Machine-learning estimates, not calculations

Compound, Theory, Remark, Result
Si2N2O(010) with a Bi(0001) overlayer, ML-estimated r2SCAN+rVV10, this method failed its lab check, separation work 0.43 J/m^2
TiSi(210) with a Fe(110) overlayer, ML-estimated r2SCAN+rVV10, "this method has passed no lab check, and failed one on pairs that react", separation work 4.08 J/m^2
cubic ZnS(110)/CuInTe2(110) interface, ML-estimated r2SCAN+rVV10, -, ideal work of separation (W_sep) 0.21 J/m^2
ScSe(100)/cubic CdS(100) interface, ML-estimated r2SCAN+rVV10, this method failed a lab check: work of separation, ideal work of separation (W_sep) 0.93 J/m^2
hexagonal GaN(10-10)/ScNbO4(010) interface, ML-estimated r2SCAN+rVV10, -, ideal work of separation (W_sep) 1.78 J/m^2
SiO2(101) (P41212)/Mg2Sn(111) interface, ML-estimated r2SCAN+rVV10, -, ideal work of separation (W_sep) 1.99 J/m^2
AlB2(10-11)/RbDyO2(10-11) interface, ML-estimated r2SCAN+rVV10, this method failed a lab check: work of separation, ideal work of separation (W_sep) 0.6 J/m^2
ZrN(100)/NbP(103) interface, ML-estimated r2SCAN+rVV10, -, ideal work of separation (W_sep) 2.04 J/m^2
Be(0001)/Ge(110) interface, ML-estimated r2SCAN+rVV10, this method failed a lab check: work of separation, ideal work of separation (W_sep) 1.96 J/m^2
BaF2(110)/BaZrO3(100) interface, ML-estimated r2SCAN+rVV10, -, ideal work of separation (W_sep) 1.31 J/m^2
Nb(110)/SbI3(0001) interface, ML-estimated r2SCAN+rVV10, this method failed a lab check: work of separation, ideal work of separation (W_sep) 1.76 J/m^2
HoRh(111)/hexagonal MoTe2(0001) interface, ML-estimated r2SCAN+rVV10, this method failed a lab check: work of separation, ideal work of separation (W_sep) 1.32 J/m^2
LuVO4(100)/Ag2GeS3(110) interface, ML-estimated r2SCAN+rVV10, -, ideal work of separation (W_sep) 0.59 J/m^2
Ge(111)/TlInSe2(100) interface, ML-estimated r2SCAN+rVV10, -, ideal work of separation (W_sep) 0.95 J/m^2
Pd2B(101)/SmRh(110) interface, ML-estimated r2SCAN+rVV10, -, ideal work of separation (W_sep) 2.95 J/m^2
Pt2Si(112)/TlInS2(0001) interface, ML-estimated r2SCAN+rVV10, this method failed a lab check: work of separation, ideal work of separation (W_sep) 0.77 J/m^2
LaMg(110)/AuSn(10-11) interface, ML-estimated r2SCAN+rVV10, -, ideal work of separation (W_sep) 2.34 J/m^2
Pm-3m TiIr3(111) on R-3m As(0001), ML-estimated r2SCAN+rVV10, -, ideal work of separation (W_sep) 2.38 J/m^2
Sb(0001)/Cr5B3(112) interface, ML-estimated r2SCAN+rVV10, -, ideal work of separation (W_sep) 2.22 J/m^2
BaSrTi2O6(100) [perovskite (110)]/YNiBi(110) interface, ML-estimated r2SCAN+rVV10, -, ideal work of separation (W_sep) 1.63 J/m^2
Pt3Ge2(101)/Bi2O2S(021) interface, ML-estimated r2SCAN+rVV10, this method failed a lab check: work of separation, ideal work of separation (W_sep) 0.94 J/m^2
Co2Si(101)/Ta3B2(111) interface, ML-estimated r2SCAN+rVV10, -, ideal work of separation (W_sep) 5.46 J/m^2
TiAl3(112)/triclinic HfZrO4(101) [baddeleyite (-101)] interface, ML-estimated r2SCAN+rVV10, this method failed a lab check: work of separation, ideal work of separation (W_sep) 1.47 J/m^2
Cmcm ScSi(010) on I41/amd Sn(110), ML-estimated r2SCAN+rVV10, -, ideal work of separation (W_sep) 1.65 J/m^2